Estimates, from a fitted model

Columns: ML-estimated fundamental gap [electron volts]; ML-estimated bulk modulus [GPa]; ML-estimated formation energy [eV/atom]; ML-estimated characteristic Debye temperature [K]
Cu2GePbS4: 1.80 57 -0.44 258
SrMgSnS4 (P21/m, monoclinic): 2.57 39.0 -1.40 268
Cs2NaAuCl6: 1.98 16.6 -1.51 149
Ba3TiAg6Ge3Te14: 0.78 29.4 -0.61 150
ordered Sr0.5Ba0.5Te: 3.28 33.9 -1.99 186
LaC0.92Ga0.08N2Cl: 4.24 74 -1.41 327
H2S3(MoO3)4: 2.40 22.5 -1.53 253
MgAgP (F-43m, cubic): 0.84 75 -0.42 320